MgZn4S5 in I-4, (210) surface by ML-r2SCAN meta-GGA → VBM depth below vacuum 6.41 eV
Sc2PdIr2Si2 in Pbam by ML-r2SCAN meta-GGA → bulk elastic modulus 185 GPa